potassium hexafluoroplatinate(IV) (K2PtF6) (#164), Pt(F)
functional: ML-r2SCAN with HSE06 band edges
remark: further charges may be stable
E(0/-) - E_VBM: 3.86 eV

AgGdRaS3 (#12), V(Ra)
functional: ML-HSE06
remark: further charges may be stable
E(0/-) - E_VBM: 0.09 eV